Output of a DFT surrogate for materials that may not exist (not simulated directly):

## BaTiO3(11-20) [R3m] with a ZrH2(101) [I4/mmm] overlayer
ML-r2SCAN+rVV10 with HSE06 band edges results
remark: this method failed a lab check
n-type SBH: 0.19 eV

## a-B21Fe68W11
ML-r²SCAN results
remark: a learned potential made the glass
mass density: 9.20 g/cm³

## a-SiO2/a-HfO2 interface with In–Te oxide interlayer (cation ratio 50:50)
ML-r²SCAN results
remark: a learned potential made the glass; this method failed a lab check; the HfO2 is largely crystalline
ΔVth: -0.430 V

## C6I2Cl4 [P21/c]
ML-HSE results
predicted bandgap energy: 3.84 eV

## rhombohedral NaSiBiO4 [R-3]
ML-r²SCAN results
bulk elastic modulus: 49.0 GPa

## cubic RbBiCl14 [P-43m]
ML-r2SCAN+rVV10 results
shear modulus: 3.60 GPa

## PuMg3In9Se8 [P21/m]
ML-HSE results
predicted bandgap energy: 0.00 eV

## CaCd2Sb2(10-11) [P-3m1]/Y6WO12(11-20) [R-3] heterostructure
ML-r2SCAN+rVV10 with HSE06 band edges results
barrier height for holes going from CaCd2Sb2 to Y6WO12: 3.36 eV

## monoclinic Cr2Mn4Al3C3 [C2/c], neutral vacancy on the C sublattice (V_C), C-rich
ML-r²SCAN results
ΔEf: 0.81 eV

## tetragonal W5As4 [P42/ncm], W vacancy (V_W) diffusion, path: the easiest
ML-r2SCAN on a learned potential's paths results
barrier height for migration: 3.16 eV

## rhombohedral Pt [R-3m], isolated Mn solute atom
ML-r2SCAN+rVV10 results
impurity solution energy relative to its pure element: -1.96 eV

## orthorhombic BaY2O4 [Pnma], interstitial Ba diffusion, ion charge: 2, path: the easiest
ML-HSE06 on a learned potential's paths results
barrier height for migration: 1.10 eV